Surrogate-model predictions

compound  functional  remark  interfacial work of separation [J m-2]
monoclinic SrGa4O7(100) grown on cubic CsPbBr3(100)  estimated r2SCAN+rVV10  -  1
tetragonal Pt2Si(101) grown on cubic Fe(110)  estimated r2SCAN+rVV10  -  3.5
tetragonal Pt2Si(101) grown on orthorhombic Gd3NbO7(010)  estimated r2SCAN+rVV10  this method failed a lab check: work of separation  1.1
orthorhombic Ru2Si(001) grown on orthorhombic CaNb2O4(010)  estimated r2SCAN+rVV10  this method failed a lab check: work of separation  1.4
monoclinic NbAs2(20-1) grown on CrSi2-type NbGe2(10-10)  estimated r2SCAN+rVV10  -  2.3
orthorhombic Cu3Ge(100) grown on tetragonal Li2CN2(101)  estimated r2SCAN+rVV10  this method failed a lab check: work of separation  0.4
TiAl(101) on an Y-terminated aluminium diboride-type YB2(0001) substrate  estimated r2SCAN+rVV10  this method has passed no lab check, and failed one on pairs that react  2.6
Pt(111) on YB-ended YB2(11−21) (aluminium diboride structure)  estimated r2SCAN+rVV10  this method has passed no lab check, and failed one on pairs that react  4.6
P6/mmm LaGa2(10-11) on Pm-3m LuPd(110)  estimated r2SCAN+rVV10  -  2
C49 ZrSi2(001) grown on tetragonal SrO2(001)  estimated r2SCAN+rVV10  this method failed a lab check: work of separation  3.6
cubic MgSe(100) grown on cubic GeTe(100)  estimated r2SCAN+rVV10  -  0.3
FeB-type TiB(210) grown on hexagonal Tc(0001)  estimated r2SCAN+rVV10  -  5.5
F-43m InSb(110) on P3121 BeF2(01-11)  estimated r2SCAN+rVV10  -  0.5
orthorhombic Cu3Ge(001) grown on cubic HfN(100)  estimated r2SCAN+rVV10  -  2.2
orthorhombic Pd3Te2(110) grown on trigonal Sm2O2S(0001)  estimated r2SCAN+rVV10  this method failed a lab check: work of separation  0.7
P6322 Ni3N(0001) on Cmmm BiTi8O7(010)  estimated r2SCAN+rVV10  -  3
cubic V3Si(100) grown on tetragonal CsAuCl3(001)  estimated r2SCAN+rVV10  this method failed a lab check: work of separation  0.9
I4/mmm WSi2(001) on Fm-3m HgPo(110)  estimated r2SCAN+rVV10  -  1.6
C15 PrPt2(100) grown on face-centered cubic Pb(100)  estimated r2SCAN+rVV10  -  1.9
P63/mmc Ti(0001) on Pm-3m YbHg(110)  estimated r2SCAN+rVV10  -  2.8
β-Co(110) grown on body-centered cubic V(110)  estimated r2SCAN+rVV10  -  5.6
layered LiNbO2(0001) grown on P-AuBr(001)  estimated r2SCAN+rVV10  -  0.7
cubic Ge(111) grown on hexagonal CdS(0001)B  estimated r2SCAN+rVV10  -  1.4
orthorhombic NiSi(001) grown on 4H SiC(11-20)  estimated r2SCAN+rVV10  this method failed a lab check: work of separation  2.9
hexagonal FeSn(0001) grown on trigonal MgBe2N2(0001)  estimated r2SCAN+rVV10  this method failed a lab check: work of separation  1.1
Be(0001) on a Si3N4(10−10) (α-silicon nitride type) substrate  estimated r2SCAN+rVV10  this method failed its lab check  2.4
trigonal Ti3O(0001) grown on antifluorite Rh2P(111)  estimated r2SCAN+rVV10  -  4.5
CsCl-type TbMg(100) grown on hexagonal Nd(0001)  estimated r2SCAN+rVV10  -  1.8
sulvanite-type Cu3TaTe4(110) grown on cubic BaZrO3(110)  estimated r2SCAN+rVV10  -  0.8
zircon-type HfSiO4(100) grown on NaCl-type LiI(110)  estimated r2SCAN+rVV10  -  1.1
P63/mmc V2AlC(0001) on P63/mmc Co(0001)  estimated r2SCAN+rVV10  -  5.3
cubic BaS(100) grown on cubic FeSi(100)  estimated r2SCAN+rVV10  -  1.6